Machine-learning estimates, not calculations

a film of Ta(100) on Ca3AsN(100) was studied in estimated r2SCAN+rVV10 (remark: this method failed a lab check: work of separation), where its interface separation energy equals 1.63 J m⁻².

Within estimated r2SCAN+rVV10, a film of ScS(100) on hexagonal La(0001) is found to have an interface separation energy of 1.33 J m⁻².